Output of a DFT surrogate for possibly hypothetical materials (not first-principles results).

In6ZnWS8 [P63mc], at 300 K | ML-r2SCAN | isochoric heat capacity: 1.5 MJ/(m³ K)